Estimates for ideal, clean interfaces

| crystal | functional | remark | work of separation (WoS) [J m⁻²] |
|---|---|---|---|
| Al(111) on a Cu2MgSiS4(010) substrate | ML-estimated r²SCAN+rVV10 | this method failed a lab check: work of separation | 0.72 |
| ScAlN2(110) [wurtzite (10-10)] on a Ca3GeO(121) substrate | ML-estimated r²SCAN+rVV10 | - | 1.52 |